| Compound | Symmetry | Case | Theory | Valence band maximum below the vacuum level [eV] |
|---|---|---|---|---|
| monoclinic calcium D-gluconate | C2 | (11$\bar{3}$) face, from the bulk band edges | ML-HSE06 | 7.27 |
| triclinic K$_{2}$CaV$_{2}$O$_{7}$ | P$\bar{1}$ | (001) face, from the bulk band edges | ML-r2SCAN | 6.27 |
| tetragonal FeVSiO$_{5}$ | P4$_{1}$22 | (110) face, from the bulk band edges | ML-r²SCAN+U | 5.70 |
| tetragonal dilithium oxide | I4$_{1}$/amd | (112) face, from the bulk band edges | ML-HSE06 | 5.07 |